Estimated by a model fitted to DFT

At the ML-r2SCAN+rVV10 level, the Ba$_2$Nb$_5$O$_9$(001)/Cr$_2$O$_3$(0001) interface (remark: this method failed a lab check: work of separation) shows an ideal work of separation of 2.34 J/m^2.
At the ML-r2SCAN+rVV10 level, R-3m Sb2Te3(0001) on P21/m HfS3(001) shows an ideal work of separation of 0.3 J/m^2.
According to ML-r2SCAN+rVV10, the LuRh$_2$(100)/Bi$_2$TeO$_5$(100) interface (remark: this method failed a lab check: work of separation) has an ideal work of separation of 2.12 J/m^2.
According to ML-r2SCAN+rVV10, Fm-3m Rh(110) on P4/nmm BiOF(001) (remark: this method failed a lab check: work of separation) has an ideal work of separation of 1.01 J/m^2.
According to ML-r2SCAN+rVV10, the B(11$\bar{2}$0)/AlGaAs$_2$(100) [zincblende (110)] interface has an ideal work of separation of 1.82 J/m^2.
According to ML-r2SCAN+rVV10, the CrB$_4$(100)/Sn(100) interface has an ideal work of separation of 2.96 J/m^2.
According to ML-r2SCAN+rVV10, Ca(111) deposited on SiO$_2$(001) (α-cristobalite structure) (remark: this method failed a lab check: a work of adhesion's change between two substrates) has an ideal work of separation of 2.82 J/m^2.
At the ML-r2SCAN+rVV10 level, the Dy$_2$O$_2$Te(103)/ZnGa$_2$O$_4$(110) interface shows an ideal work of separation of 1.31 J/m^2.
According to ML-r2SCAN+rVV10, the monoclinic MoO$_2$(010)/Hf(10$\bar{1}$1) interface has an ideal work of separation of 3.92 J/m^2.
According to ML-r2SCAN+rVV10, P-3m1 TiSe2(0001) on Fm-3m ThN(100) has an ideal work of separation of 1.85 J/m^2.
At the ML-r2SCAN+rVV10 level, Cmcm Pd3S(001) on Pm-3m Na3OCl(100) (remark: this method failed a lab check: work of separation) shows an ideal work of separation of 1.52 J/m^2.
According to ML-r2SCAN+rVV10, the K(110)/Ru(10$\bar{1}$1) interface has an ideal work of separation of 1.23 J/m^2.
According to ML-r2SCAN+rVV10, Cu(001) deposited on Sc-terminated ScB$_2$(11$\bar{2}$1) (aluminium diboride type) (remark: this method has passed no lab check, and failed one on pairs that react) has an ideal work of separation of 2.98 J/m^2.
According to ML-r2SCAN+rVV10, the Ru$_2$Si(100)/FeCo(110) interface has an ideal work of separation of 4.32 J/m^2.
According to ML-r2SCAN+rVV10, the BaMoO$_3$(110)/body-centered cubic W(111) interface has an ideal work of separation of 2.34 J/m^2.
According to ML-r2SCAN+rVV10, the SrSn(001)/Sc$_5$Si$_3$(10$\bar{1}$0) interface has an ideal work of separation of 1.45 J/m^2.
According to ML-r2SCAN+rVV10, the Nb$_5$Ge$_3$(101)/NaMgF$_3$(010) interface (remark: this method failed a lab check: work of separation) has an ideal work of separation of 1.02 J/m^2.
According to ML-r2SCAN+rVV10, La(111) deposited on LaOCl(001) (matlockite type) (remark: this method failed a lab check: a work of adhesion's change between two substrates) has an ideal work of separation of 0.63 J/m^2.
At the ML-r2SCAN+rVV10 level, the CoAl(110)/TaSi$_2$(0001) interface shows an ideal work of separation of 4.19 J/m^2.
According to ML-r2SCAN+rVV10, the Hf$_5$Si$_3$(10$\bar{1}$0)/Bi(01$\bar{1}$2) interface has an ideal work of separation of 2.38 J/m^2.
According to ML-r2SCAN+rVV10, Rh(001) deposited on RuB$_2$(210) (ruthenium diboride type) (remark: this method has passed no lab check, and failed one on pairs that react) has an ideal work of separation of 4.45 J/m^2.
At the ML-r2SCAN+rVV10 level, the SiO$_2$(001) [I$\bar{4}$2d]/SrS(100) interface shows an ideal work of separation of 1.22 J/m^2.
At the ML-r2SCAN+rVV10 level, Fd-3m YIr2(111) on P-3m1 BaMg2As2(0001) (remark: this method failed a lab check: work of separation) shows an ideal work of separation of 2.14 J/m^2.
According to ML-r2SCAN+rVV10, the RbLaO$_2$(0001)/LaCuO$_2$(11$\bar{2}$0) interface has an ideal work of separation of 0.37 J/m^2.